(1 1 0) PbS2 surface [I41/acd, #142], from the bulk band edges by ML-r2SCAN+rVV10 -> ionization potential (IP) 4.87 eV
(1 1 0) ZnMnRuO6 surface [P42nm, #102], from the bulk band edges by ML-HSE06 hybrid DFT -> ionization potential (IP) 7.55 eV